Estimates for ideal, clean interfaces

[ML-estimated r2SCAN+rVV10] tetragonal Cu2ZnSiTe4(001)/orthorhombic Zn2SnO4(001) [spinel (100)]: work of separation = 0.98 J/m²
[ML-estimated r2SCAN+rVV10] cubic TiW(110) [bcc (110)]/antifluorite Rh2P(110): work of separation = 4.58 J/m²
[ML-estimated r2SCAN+rVV10] cubic BaF2(111)/cubic Rb2Se(111): work of separation = 0.19 J/m²
[ML-estimated r2SCAN+rVV10] film of Al(111) on Ta2C(01−11) (remark: this method has passed no lab check, and failed one on pairs that react): work of separation = 3.03 J/m²
[ML-estimated r2SCAN+rVV10] tetragonal TiAl(001)/β-WP2(111): work of separation = 4.71 J/m²
[ML-estimated r2SCAN+rVV10] cubic ZrRh3(111)/β-Ta2N(10-10): work of separation = 4.61 J/m²
[ML-estimated r2SCAN+rVV10] monoclinic Nb6C5(021)/orthorhombic CrB(111): work of separation = 3.51 J/m²
[ML-estimated r2SCAN+rVV10] rhombohedral KSmS2(0001)/hexagonal Na3P(0001): work of separation = 0.58 J/m²
[ML-estimated r2SCAN+rVV10] tetragonal FePt(100)/cubic Co2MnSi(110): work of separation = 4.19 J/m²
[ML-estimated r2SCAN+rVV10] Cmcm TiSi2(001) on P4/mmm TaRu(110): work of separation = 4.5 J/m²
[ML-estimated r2SCAN+rVV10] P-6m2 MoC(10-10) on I4/mcm CoSn2(110): work of separation = 2.65 J/m²
[ML-estimated r2SCAN+rVV10] Ba(110) on GeO2(100) (rutile structure) (remark: this method failed a lab check: a work of adhesion's change between two substrates): work of separation = 2.09 J/m²
[ML-estimated r2SCAN+rVV10] Pnma SrRuO3(100) on Fm-3m NiSi2(110): work of separation = 2.44 J/m²
[ML-estimated r2SCAN+rVV10] tetragonal TiAl3(001)/tetragonal LaCuOSe(102) (remark: this method failed a lab check: work of separation): work of separation = 1.58 J/m²
[ML-estimated r2SCAN+rVV10] fcc Pd(111)/hexagonal MoS2(0001) (remark: this method failed a lab check: work of separation): work of separation = 1.49 J/m²
[ML-estimated r2SCAN+rVV10] cubic HoTl(100)/tetragonal Pb2ZrTiO6(110) [perovskite (100)] (remark: this method failed a lab check: work of separation): work of separation = 3.11 J/m²
[ML-estimated r2SCAN+rVV10] film of Ga(010) on BeAl2O4(100) (remark: this method failed a lab check: a work of adhesion's change between two substrates): work of separation = 1.37 J/m²
[ML-estimated r2SCAN+rVV10] rhombohedral PdCoO2(0001)/C15 YPt2(111): work of separation = 5.22 J/m²
[ML-estimated r2SCAN+rVV10] P63/mcm Zr5Si3(10-10) on Pnma NdScO3(100) (remark: this method failed a lab check: work of separation): work of separation = 2.42 J/m²
[ML-estimated r2SCAN+rVV10] film of TiAl(101) on LiYF4(101) (remark: this method failed a lab check: a work of adhesion's change between two substrates): work of separation = 0.7 J/m²
[ML-estimated r2SCAN+rVV10] film of Sr(111) on Ti-ended Ti5Si3(10−11) (remark: this method has passed no lab check, and failed one on pairs that react): work of separation = 1.75 J/m²
[ML-estimated r2SCAN+rVV10] tetragonal LaCuOSe(102)/cubic GaAs(100): work of separation = 0.92 J/m²
[ML-estimated r2SCAN+rVV10] L12 NbRh3(100)/hexagonal VB2(10-12): work of separation = 4.86 J/m²
[ML-estimated r2SCAN+rVV10] monoclinic NbSb2(001)/orthorhombic SiSe2(110) (remark: this method failed a lab check: work of separation): work of separation = 0.85 J/m²